Surrogate-model predictions

formula  method  remark  work of separation (WoS) [J/m2]
R-3m Bi(0001) on Pnma PtSi(101)  estimated r2SCAN+rVV10  -  1.1
Im-3m Li(100) on F-43m SiC(100)  estimated r2SCAN+rVV10  this method failed a lab check: work of separation  3.7